* RhS3Sb [P-3m1, no. 164], T = 300 K: ML-r²SCAN phonon thermal conductivity (κ_ph) 6 W/(m K)
* Be3Ge3Mn4O12S [P-43n, no. 218], T = 300 K: ML-r2SCAN+U phonon thermal conductivity (κ_ph) 11 W/(m K)
* Mg2NiO6Te [P1, no. 1], T = 300 K: ML-r2SCAN+U phonon thermal conductivity (κ_ph) 11 W/(m K)
* AgBaS3Y [Cmcm, no. 63], T = 300 K: ML-r2SCAN+rVV10 phonon thermal conductivity (κ_ph) 2.2 W/(m K)
* ScRhF6 [R-3], at 300 K: ML-r²SCAN phonon thermal conductivity (κ_ph) 8 W/(m K)
* CaFSe [C2/m, no. 12], T = 300 K: ML-r²SCAN phonon thermal conductivity (κ_ph) 3.5 W/(m K)
* BBe2F2KO3 [R32, no. 155], T = 300 K: ML-r²SCAN phonon thermal conductivity (κ_ph) 4 W/(m K)
* AlGd3MgS7 [P6_3, no. 173], T = 300 K: ML-r²SCAN phonon thermal conductivity (κ_ph) 2.0 W/(m K)
* As2CrS7 [C2, no. 5], T = 300 K: ML-r2SCAN+rVV10 phonon thermal conductivity (κ_ph) 0.9 W/(m K)
* Ba2O6TeZn [I4/mmm, no. 139], T = 300 K: ML-r²SCAN phonon thermal conductivity (κ_ph) 4 W/(m K)
* Ba2Al2SiTe4S3 [P21/m], at 300 K: ML-r2SCAN+rVV10 phonon thermal conductivity (κ_ph) 1.1 W/(m K)
* CdO4Sc2 [Fd-3m, no. 227], T = 300 K: ML-r²SCAN phonon thermal conductivity (κ_ph) 14 W/(m K)
* CdMg2Se4Zn [I-42m, no. 121], T = 300 K: ML-r2SCAN+rVV10 phonon thermal conductivity (κ_ph) 7 W/(m K)
* CuKPdSe5 [P2_1/m, no. 11], T = 300 K: ML-r²SCAN phonon thermal conductivity (κ_ph) 0.9 W/(m K)
* C16H13BrOS [Cc, no. 9], T = 300 K: ML-r²SCAN phonon thermal conductivity (κ_ph) 1.2 W/(m K)
* Sr2SiS4 [Pnma], at 300 K: ML-r2SCAN+rVV10 phonon thermal conductivity (κ_ph) 1.9 W/(m K)
* F4Ga2Mg4MnS6 [C2/m, no. 12], T = 300 K: ML-r²SCAN phonon thermal conductivity (κ_ph) 3.6 W/(m K)
* Cu2HO5P [P2_1/c, no. 14], T = 300 K: ML-r²SCAN phonon thermal conductivity (κ_ph) 1.2 W/(m K)
* Ba2InO5Y [Cmc2_1, no. 36], T = 300 K: ML-r2SCAN+U phonon thermal conductivity (κ_ph) 2.9 W/(m K)
* O7P2Zr [Fddd, no. 70], T = 300 K: ML-r2SCAN+rVV10 phonon thermal conductivity (κ_ph) 5 W/(m K)
* Ba3CoN2O [P4/mmm, no. 123], T = 300 K: ML-r²SCAN phonon thermal conductivity (κ_ph) 2.2 W/(m K)
* AsFeP [Pmn2_1, no. 31], T = 300 K: ML-r²SCAN phonon thermal conductivity (κ_ph) 41 W/(m K)
* AgGaO2 [P4/mnc], at 300 K: ML-r²SCAN phonon thermal conductivity (κ_ph) 15 W/(m K)
* BaGa2La2O7 [P4_2/mnm, no. 136], T = 300 K: ML-r²SCAN phonon thermal conductivity (κ_ph) 3.5 W/(m K)
* La3YRh4O12 [P21/c], at 300 K: ML-r²SCAN phonon thermal conductivity (κ_ph) 5 W/(m K)
* Br28CsGd8I4Li7 [I4_1/a, no. 88], T = 300 K: ML-r²SCAN phonon thermal conductivity (κ_ph) 0.4 W/(m K)
* Ge2SrGa2As4 [C2/m], at 300 K: ML-r2SCAN+rVV10 phonon thermal conductivity (κ_ph) 3.4 W/(m K)
* BiCaO6V [P312, no. 149], T = 300 K: ML-r2SCAN+U phonon thermal conductivity (κ_ph) 3.3 W/(m K)
* AlGaO5Sr2 [Ima2, no. 46], T = 300 K: ML-r²SCAN phonon thermal conductivity (κ_ph) 3.6 W/(m K)
* K2Mg2Te3 [Fm-3m], at 300 K: ML-r2SCAN+rVV10 phonon thermal conductivity (κ_ph) 1.2 W/(m K)
* KO2Sb [C2/c, no. 15], T = 300 K: ML-r²SCAN phonon thermal conductivity (κ_ph) 2.2 W/(m K)
* AuBr2Cu5O2 [Pbam, no. 55], T = 300 K: ML-r2SCAN+rVV10 phonon thermal conductivity (κ_ph) 0.8 W/(m K)